Compound & Symmetry & System & Functional & Remark & Transition level ε(+/0) measured from the VBM [eV] \\
\hline
GaAlN2 & Pmc21 & H at an interstitial site & ML-DD-RSH-CAM & further charges may be stable & 3.79 \\
Ga4SiSb2Te & I-42m & As on Si's site & ML-r2SCAN+rVV10 with HSE06 band edges & further charges may be stable & 0.99 \\
germanium(IV) nitride & P63/m & P replacing N & ML-HSE06 & further charges may be stable & 0.91 \\
Bi2S6O21 & P-1 & F replacing O & ML-r2SCAN+rVV10 with HSE06 band edges & further charges may be stable & 3.01 \\